Surrogate-model predictions for real and hypothetical materials

At the ML-DFT (r2SCAN) level, amorphous Si–Ta–O–N (27 at.% Si, 8.1 at.% Ta, 46.1 at.% O and 18.8 at.% N) (remark: a learned potential made the glass) shows a predicted electronic gap counting tail states of 2.44 eV.